compound, symmetry, method, ρ_calc [g/cm3]
Ca-Sc-Zn-Ni compound Ca2Sc4Zn10Ni27, R-3m, ML-r²SCAN, 7.6
BaNiGe2, R-3m, ML-r²SCAN, 6.4
N6S6ScTi2, P3m1, ML-r²SCAN+rVV10, 2.8
FeSb2MoSe8, Cmmm, ML-r²SCAN+U, 5.8
C2GeO6, I-42d, ML-r²SCAN+rVV10, 2.9
GeNi2SbSr2, Aem2, ML-r²SCAN, 5.8
Sc-Pt-Al compound Sc2PtAl, P4/mmm, ML-SCAN, 7.0
lanthanum titanium niobium oxide (LaTiNbO6), P2_1, ML-r²SCAN, 5.4
Sc-Ga-Cu-Ni compound Sc2Ga6Cu5Ni3, C2/m, ML-r²SCAN, 7.5
TiV9Sn2, P4/mmm, ML-r²SCAN, 6.8
barium titanium arsenide (BaTi4As3), P4/mmm, ML-r²SCAN, 5.4
Al6O12Te, R-3, ML-r²SCAN, 4.7
PdPt3S2, Immm, ML-r²SCAN+rVV10, 13
Sr-In-Ga-Cu compound Sr3In9GaCu13, P3m1, ML-r²SCAN, 7.4
Sc5Ga3N4, P4/mbm, ML-r²SCAN, 4.9
Ca4Mg3Au, P4/mmm, ML-r²SCAN, 3.0
C15H14Cl2, P-1, ML-r²SCAN+rVV10, 1.4
strontium zinc oxide (SrZnO2), Cmcm, ML-r²SCAN+U, 5.5
Zr-Ta-Al compound ZrTaAl4, C2/m, ML-r²SCAN, 6.3
NaSr2BaRe2O9, P4/mmm, ML-r²SCAN, 7.1
K3Na2Ca3Nb4Al4O24, P4/mmm, ML-r²SCAN, 4.0
Hf8Zn7Rh14CO46, P21/m, ML-r²SCAN+rVV10, 8.1
SrRh2Ga3, P6/mmm, ML-r²SCAN, 7.6
Al3H2N9Ti5, R3m, ML-r²SCAN, 4.0